Q: What does ML-DFT (r2SCAN) give for the orthorhombic La6InSi2(103) surface [Immm]?
A: The work function is 2.97 eV.

Task: estimate the ML-DFT (r2SCAN) result for triclinic Ba2GaTiS5 [P-1].
Answer: electronic permittivity 5.66